Properties predicted by machine learning for possibly hypothetical materials (not first-principles results).

According to ML-r2SCAN meta-GGA, Na3Co(CN)6 (space group P21/c, no. 14) (remark: without LO-TO splitting) has a highest zone-center phonon of 2288 cm-1.
At the ML-r2SCAN meta-GGA level, La3Fe2Si5Sn3 (space group P-42m, no. 111) (remark: without LO-TO splitting) shows a highest zone-center phonon of 353 cm-1.